Rough figures, taken from calculations and perturbed at random.

The short answer is that the approximate r2SCAN migration barrier (along [0 0 1]) for Zn diffusing interstitially in rutile SnO2 (charge state +2) (remark: The lowest form's or the saddle's largest moves, in the smaller cell and then in HSE06, add up to over 0.8 Å, so HSE06's value is less sure) is about 0.52 eV.
The approximate r2SCAN+rVV10 with HSE06 band edges number for the hole barrier of Sr3GaN3 (0001) [P63/m] with a TaO2 (100) [P42/mnm] overlayer (remark: this method failed a lab check: a barrier's change between two metals on one substrate) is about 2.19 eV.
In the case of MgS (100) [Fm-3m]/CaNb2O6 (010) [Pbcn], the valence offset (film less substrate) from approximate r2SCAN+rVV10 with HSE06 band edges is 2.66 eV.
Within approximate HSE06, the migration barrier (in all three dimensions) for Sb diffusing interstitially in zinc-blende GaAs (charge state +1) comes to about 1.03 eV.
For Cu_i at the Si/Si0.75Ge0.25(001) heterointerface (areal density 1.66 × 10¹⁴ cm⁻²) (remark: the alloy is an ordered stand-in), we find the approximate HSE06 energy relative to the main interface site (as an interstitial, in the interior of Si0.75Ge0.25) to be 0.11 eV.
Method: approximate r2SCAN+rVV10 with HSE06 band edges; property: valence offset (film less substrate); structure: F-43m TiPtGe(100) on Pnnm RuAs2(101); value: -0.1 eV.
Approximate HSE06 binding energy (positive if they attract) (Al_Ga(0) + F_N(+2) → Al_Ga–F_N(+2)) for the F_N–Al_Ga pair in wurtzite GaN (P63mc): about 0.0 eV.
If you need the binding energy (positive if they attract) (Fermi level at the valence band's top) for As on Si's site next to S on Si's site in diamond cubic Si (Fd-3m), approximate HSE06 gives about -0.47 eV.
Approximate HSE06 puts the transition level below conduction band (+1/0) for In on Ga's site next to a vacancy of Ga in beta-Ga2O3 (C2/m) (remark: In_Ga–v_Ga(+1) can rearrange into a lower defect; In_Ga–v_Ga can rearrange into a lower defect; the host may rearrange around In_Ga–v_Ga(+1)) at about 3.15 eV.
